Machine-learning estimates for materials that may not exist

Calculations on Fe₃Co₂Pt₄ (space group C2/m) with ML-r2SCAN meta-GGA yield a mass per unit volume of 14.6 g cm⁻³.